At the ML-DFT-r2SCAN level, HgP3S2Sc6Se2 (space group #44) shows a highest plasma frequency of 3.54 eV.

At the ML-DFT-r2SCAN level, CuPt12Sn3 (space group #123) shows a highest plasma frequency of 3.15 eV.

At the ML-DFT-r2SCAN level, Ta6V7 (space group R-3m) shows a highest plasma frequency of 2.77 eV.

At the ML-DFT-r2SCAN level, Mg2NiPd (space group #123) shows a highest plasma frequency of 6.69 eV.

According to ML-DFT-r2SCAN, CrNi3P4 (space group Pm) has a highest plasma frequency of 3.46 eV.

At the ML-DFT-r2SCAN level, C3GaLa2RhTc3 (space group #64) shows a highest plasma frequency of 3.00 eV.

At the ML-DFT-r2SCAN level, Ca2Ge3InNi2 (space group #8) shows a highest plasma frequency of 4.57 eV.

At the ML-DFT-r2SCAN level, Se3Pd4In (space group I4/mmm) shows a highest plasma frequency of 3.83 eV.

According to ML-DFT-r2SCAN, La2Sc4Ti (space group #65) has a highest plasma frequency of 2.76 eV.

According to ML-DFT-r2SCAN, Cu6GaSi (space group #25) has a highest plasma frequency of 8.05 eV.

At the ML-DFT-r2SCAN level, In7Ni2Rh12Sc9 (space group #123) shows a highest plasma frequency of 3.07 eV.

According to ML-DFT-r2SCAN, BaGe3Ru (space group #194) has a highest plasma frequency of 1.65 eV.